At the ML-r²SCAN+rVV10 level, R-3m BaTiF6(10-10) on I41/a CaZnF4(001) (remark: this method failed a lab check) shows a separation work of 0.69 J m⁻².

At the ML-r²SCAN+rVV10 level, hexagonal ZnO (11-20) covered by hexagonal CdS (11-20), lattice match 2 (remark: this method failed a lab check) shows a separation work of 0.87 J m⁻².